Machine-learning estimates, not calculations

low quartz (silicon dioxide), V(O)–Sn(Si)
functional: estimated hybrid DFT (HSE06)
E_b for E_F = E_v + E_g/2 (energy cost of separating the pair): 1.89 eV

rutile germania, C(i)–Sr(Ge)
functional: surrogate hybrid DFT (HSE06)
E_b for Sr(Ge) (q = -1) + C(i) (q = +4) -> (Sr(Ge)–C(i)) (q = +3) (energy cost of separating the pair): 2.92 eV

orthorhombic yttrium trifluoride, diffusion of interstitial Te, q = 0
functional: ML-predicted hybrid DFT (HSE06)
migration barrier: 0.66 eV

monoclinic HfO2 (P21/c), F on O's site next to Te on O's site
functional: ML-hybrid DFT (HSE06)
E_b for F(O) (q = +1) + Te(O) (q = 0) -> (F(O)–Te(O)) (q = +1) (energy cost of separating the pair): 0.46 eV

β-gallium(III) oxide, Co(i)–V(O)
functional: ML-hybrid DFT (HSE06)
remark: shallow levels aren't counted
(+/2+) defect level above the top of the valence band: 2.59 eV

rutile titania, diffusion of the Ni(Ti)-V(Ti) complex, q = +2
functional: ML-predicted DFT (r2SCAN)
migration barrier: 1.85 eV

HfZrO4 (Pc), S on O's site next to Ti on Hf's site, an ordered alloy
functional: ML-estimated hybrid DFT (HSE06)
E_b for S(O) (q = 0) + Ti(Hf) (q = -2) -> (S(O)–Ti(Hf)) (q = -2) (energy cost of separating the pair): 0.66 eV

diamond-cubic germanium (Fd-3m), Be(i)–In(Ge)
functional: ML-estimated hybrid DFT (HSE06)
E_b for neutral pair from neutral constituents (energy cost of separating the pair): 0.88 eV

4H-silicon carbide, Mg(Si)–As(Si)
functional: ML-predicted hybrid DFT (HSE06)
E_b for As(Si) (q = +1) + Mg(Si) (q = 0) -> (As(Si)–Mg(Si)) (q = +1) (energy cost of separating the pair): 0.17 eV

diamond cubic Si (Fd-3m), interstitial Cu next to interstitial N
functional: ML-hybrid DFT (HSE06)
E_b for neutral pair from neutral constituents (energy cost of separating the pair): 1.65 eV

2H-WS2 (P63/mmc), O on S's site next to Sn on W's site
functional: estimated hybrid DFT (HSE06)
E_b for O(S) (q = 0) + Sn(W) (q = -2) -> (O(S)–Sn(W)) (q = -2) (energy cost of separating the pair): 0.27 eV

Si2N2O (Cmc21), Be on Si's site next to Hf on Si's site
functional: surrogate hybrid DFT (HSE06)
E_b for Be(Si) (q = 0) + Hf(Si) (q = 0) -> (Be(Si)–Hf(Si)) (q = 0) (energy cost of separating the pair): 0.81 eV

corundum (aluminum oxide), Re(Al)–As(Al)
functional: ML-predicted hybrid DFT (HSE06)
remark: shallow levels aren't counted
(4+/5+) defect level above the top of the valence band: 0.57 eV

IGZO (P2/m), Li(i)–Si(Ga), an ordered alloy
functional: ML-estimated hybrid DFT (HSE06)
E_b for n-type limit, E_F = E_c (energy cost of separating the pair): -0.25 eV

wurtzite GaN (P63mc), Cd on Ga's site next to Hf on Ga's site
functional: ML-hybrid DFT (HSE06)
remark: shallow levels aren't counted
(0/+) defect level above the top of the valence band: 0.07 eV

bixbyite indium(III) oxide, diffusion of interstitial Ba, q = +2
functional: surrogate DFT (r2SCAN)
migration barrier: 1.96 eV

m-zirconium dioxide, Sr(Zr)–Mo(Zr)
functional: surrogate hybrid DFT (HSE06)
remark: shallow levels aren't counted
(3-/2-) defect level above the top of the valence band: 4.91 eV

hexagonal lanthana (P-3m1), Zr(La)–W(La)
functional: ML-estimated hybrid DFT (HSE06)
E_b for W(La) (q = +1) + Zr(La) (q = +1) -> (W(La)–Zr(La)) (q = +2) (energy cost of separating the pair): 0.26 eV

zinc-blende indium(III) phosphide, Cu(i)–Ca(In)
functional: estimated hybrid DFT (HSE06)
E_b for Ca(In) (q = -1) + Cu(i) (q = +1) -> (Ca(In)–Cu(i)) (q = 0) (energy cost of separating the pair): 0.49 eV

CuAu-I ordered InGaAs2 (P-4m2), F on As's site next to Ti on In's site, an ordered alloy
functional: surrogate hybrid DFT (HSE06)
remark: shallow levels aren't counted
(-/+) defect level above the top of the valence band: 0.63 eV

C (Fd-3m), N on C's site next to Sb on C's site
functional: estimated hybrid DFT (HSE06)
remark: shallow levels aren't counted
(+/2+) defect level above the top of the valence band: 2.11 eV

zinc-blende CdTe (F-43m), Br on Te's site next to Si on Cd's site
functional: ML-estimated hybrid DFT (HSE06)
E_b for Br(Te) (q = +1) + Si(Cd) (q = 0) -> (Br(Te)–Si(Cd)) (q = +1) (energy cost of separating the pair): 0.6 eV

rock-salt magnesia, diffusion of the As(O)-V(O) complex, q = +1
functional: ML-predicted DFT (r2SCAN)
migration barrier: 3.46 eV

sphalerite (zinc sulphide), Se(S)–Na(Zn)
functional: ML-hybrid DFT (HSE06)
remark: shallow levels aren't counted
(-/0) defect level above the top of the valence band: 0.91 eV